ML-PBEsol+SOC predicts that Rh2Ge [I4/mmm] has a resistivity at 300 K of 11.7 μΩ cm.

ML-r2SCAN+rVV10 predicts that a W (110) coating on SrSnO3 (001) (remark: this method failed a lab check) has a work of separation of 3.21 J/m².

ML-r2SCAN predicts that indium in silver at 400 K has a free energy of segregation to grain boundaries of -0.14 eV.

an ML model of the study of a defect (r2SCAN, against HSE06's band edges) predicts that an antimony-for-tellurium substitution (Sb_Te) in Al2SnTe [I-42d, No. 122] (remark: further charges may be stable) has a defect's formation energy in mid-gap, under the growth that favours it of 0.10 eV.

ML-TASK gives Sc3Zn3Ga3Te8O4 [Pm, No. 6] a predicted band gap of 1.33 eV.

ML-r2SCAN gives Sc2S2O9 [Fdd2] a static dielectric constant of 9.3.

ML-r2SCAN predicts that Gd9Ho3TlAg3N8 [C2/m, No. 12] has a bulk modulus of 103 GPa.

ML-r2SCAN predicts that BaSn(AsO4)2 [C2/m, No. 12] has a hole mass of 2.72 m_e.